# Neural-network predictions (not first-principles results)

monoclinic PtBiGeO (P2); ML-r²SCAN; single-crystal elastic constant C11: 107 GPa
Ni5Mg2Sb (I4/mmm); ML-r²SCAN; optical reflectivity R at 550 nm: 56.2 %
In7GaP8 (F-43m), Sn on In's site, in the growth that favours it most; ML-r2SCAN+rVV10 with HSE06 band edges (remark: further charges may be stable); formation energy in the 0 charge state with the Fermi level at the valence band maximum: 0.52 eV
triclinic RbInBF6 (P1); ML-r²SCAN; valence-band separation E_v1 − E_v2: 1.984 eV
monoclinic CeTlBr4 (C2/c); ML-r2SCAN+U+rVV10 and HSE06; intensity of the strongest infrared line: 220 km/mol
monoclinic NiNa4F5 (P2/c); ML-r2SCAN+U; mean atomic volume: 12.5 Å³ per atom
tetragonal AlInZnS4 (I-4); ML-HSE; predicted minimum vertical gap between the valence and conduction bands: 3.38 eV
tetragonal NbAlCa2O6 (I4/m); ML-r2SCAN+SOC; magnitude of the conduction-band spin splitting: 0.0 meV